Surrogate-model predictions

{"compound": "BN", "space_group": "F-43m", "system": "La on the B site next to the F interstitial (La_B–F_i)", "method": "ML-estimated hybrid DFT (HSE06)", "remark": "shallow levels aren't counted", "transition level above valence band (+1/0) [eV]": 1.41}
{"compound": "4H-SiC", "space_group": "P63mc", "system": "B on the Si site next to the N interstitial (B_Si–N_i)", "method": "estimated hybrid DFT (HSE06)", "remark": "shallow levels aren't counted", "transition level above valence band (0/-1) [eV]": 2.06}
{"compound": "tetragonal rutile SnO2", "system": "F on the O site next to Sc on the Sn site (FO–ScSn)", "method": "ML-hybrid DFT (HSE06)", "remark": "shallow levels aren't counted", "transition level above valence band (+2/+1) [eV]": 0.06}
{"compound": "α-Al2O3", "space_group": "R-3c", "system": "As on O's site next to Ba on Al's site", "method": "ML-estimated hybrid DFT (HSE06)", "remark": "shallow levels aren't counted", "transition level above valence band (0/-1) [eV]": 3.75}
{"compound": "C", "space_group": "Fd-3m", "system": "Si on C's site next to interstitial vanadium (V, which isn't a vacancy)", "method": "ML-hybrid DFT (HSE06)", "remark": "shallow levels aren't counted", "transition level above valence band (+1/0) [eV]": 3.49}
{"compound": "alpha-SnO", "space_group": "P4/nmm", "system": "Nb on the Sn site next to the vanadium interstitial", "method": "ML-hybrid DFT (HSE06)", "remark": "shallow levels aren't counted", "transition level above valence band (+4/+3) [eV]": 0.15}
{"compound": "monoclinic Ga2O3", "system": "Mn on the Ga site next to Mo on the Ga site (MnGa–MoGa)", "method": "ML-hybrid DFT (HSE06)", "remark": "shallow levels aren't counted", "transition level above valence band (+1/0) [eV]": 2.51}
{"compound": "molybdenite (MoS2)", "space_group": "P63/mmc", "system": "Sb on the Mo site next to the S vacancy (SbMo–VS)", "method": "surrogate hybrid DFT (HSE06)", "remark": "shallow levels aren't counted", "transition level above valence band (-1/-2) [eV]": 1.21}
{"compound": "m-HfO2", "system": "Al on the Hf site next to P on the Hf site (AlHf–PHf)", "method": "surrogate hybrid DFT (HSE06)", "remark": "shallow levels aren't counted", "transition level above valence band (0/-2) [eV]": 4.3}
{"compound": "quartz (SiO2)", "space_group": "P3221", "system": "N on the O site next to the Si vacancy (NO–VSi)", "method": "ML-predicted hybrid DFT (HSE06)", "remark": "shallow levels aren't counted", "transition level above valence band (0/-1) [eV]": 3.77}
{"compound": "hexagonal La2O3", "space_group": "P-3m1", "system": "interstitial H next to interstitial Na", "method": "ML-estimated hybrid DFT (HSE06)", "remark": "shallow levels aren't counted", "transition level above valence band (+2/0) [eV]": 3.21}
{"compound": "diamond cubic Si", "space_group": "Fd-3m", "system": "interstitial C next to interstitial Na", "method": "estimated hybrid DFT (HSE06)", "remark": "shallow levels aren't counted", "transition level above valence band (0/-1) [eV]": 1.09}
{"compound": "zinc blende GaP", "space_group": "F-43m", "system": "F on the P site next to the K interstitial (F_P–K_i)", "method": "ML-hybrid DFT (HSE06)", "remark": "shallow levels aren't counted", "transition level above valence band (+2/+1) [eV]": 0.6}
{"compound": "wurtzite AlN", "space_group": "P63mc", "system": "Cl on the N site next to a native N interstitial (Cl_N–N_i)", "method": "estimated hybrid DFT (HSE06)", "remark": "shallow levels aren't counted", "transition level above valence band (+2/+1) [eV]": 0.53}
{"compound": "cubic In2O3", "system": "Ba on the In site next to Ga on the In site (BaIn–GaIn)", "method": "ML-predicted hybrid DFT (HSE06)", "remark": "shallow levels aren't counted", "transition level above valence band (+1/0) [eV]": 0.6}
{"compound": "diamond-cubic Ge", "space_group": "Fd-3m", "system": "N on Ge's site next to Pt on Ge's site", "method": "ML-hybrid DFT (HSE06)", "remark": "shallow levels aren't counted", "transition level above valence band (0/-1) [eV]": 0.23}